{"formula": "Cu2HgGeS4", "sg": "Pmn21", "case": "Co on Ge's site, in the growth that favours it most", "xc": "ML-r2SCAN with HSE06 band edges", "remark": "further charges may be stable", "midgap formation energy [eV]": 1.05}
{"formula": "interface between Ir(001) and GaN(10−10)", "xc": "ML-r2SCAN+rVV10", "remark": "this method failed a lab check", "work of separation [J/m2]": 2.94}
{"formula": "α-tungsten", "case": "isolated Bi impurity", "xc": "ML-r2SCAN meta-GGA", "solution energy E_sol (elemental solute reference) [eV]": 3.99}
{"formula": "Zr₂RuO₆ (112)", "sg": "P1, triclinic", "xc": "ML-r2SCAN meta-GGA", "VBM depth below vacuum [eV]": 5.53}